Surrogate-model predictions

1. Ge (space group Fd-3m), Hf migration by the interstitial mechanism, diamond-cubic, charge +4: ML-HSE06 migration barrier 1.63 eV
2. tetragonal ZrO2, migration of the Hf interstitial, 2+ charge state: estimated r2SCAN migration barrier 2.18 eV
3. garnet Y3Al5O12, migration of the Hf interstitial, 2+ charge state: estimated r2SCAN migration barrier 1.21 eV
4. zinc-blende ZnTe, migration of the vanadium interstitial, neutral charge state: surrogate r2SCAN migration barrier 1.02 eV
5. θ-Al2O3, migration of the W interstitial, neutral charge state: surrogate r2SCAN migration barrier 0.82 eV
6. diamond-cubic Si, migration of the B interstitial, 3+ charge state: surrogate r2SCAN migration barrier 0.35 eV
7. bcc Mo, Br–vacancy pair moving on the Mo sublattice: estimated r2SCAN migration barrier 1.48 eV
8. rutile GeO2, migration of the W interstitial, neutral charge state: ML-estimated r2SCAN migration barrier 1.89 eV
9. zinc-blende BAs, Zr–vacancy pair moving on the B sublattice, 1- charge state: ML-r2SCAN migration barrier 3.69 eV
10. α-quartz SiO2, migration of the As interstitial, 3+ charge state: ML-r2SCAN migration barrier 0.55 eV
11. monoclinic HfO2, migration of the N interstitial, 1- charge state: surrogate HSE06 migration barrier 2.23 eV
12. wurtzite BeO, migration of the P interstitial, 1- charge state: ML-HSE06 migration barrier 1.5 eV